Estimated by a model fitted to DFT

Pm-3m LiTl(111) on P63/mmc Ru(10-11); estimated r²SCAN+rVV10; work of separation W_sep 2.7 J m⁻²
trigonal CaCd2Sb2 (0001)/trigonal CaZn2P2 (0001); estimated r²SCAN+rVV10; work of separation W_sep 0.8 J m⁻²
Cmcm YGe(001) on Pnma LaAsTe(001); estimated r²SCAN+rVV10 (remark: this method failed a lab check: work of separation); work of separation W_sep 1.1 J m⁻²
cubic YZn (110)/WC-type ZrTe (10-10); estimated r²SCAN+rVV10; work of separation W_sep 1.4 J m⁻²